Machine-learning estimates, not calculations

formula & theory & work of separation [J/m²] \\
\hline
PtS2 (0001) (P-3m1)/BeSe (111)A (F-43m) interface & ML-estimated r²SCAN+rVV10 & 0.63 \\
ScAl3 (110) (Pm-3m)/Co2MnGa (110) (Fm-3m) interface & ML-estimated r²SCAN+rVV10 & 3.67 \\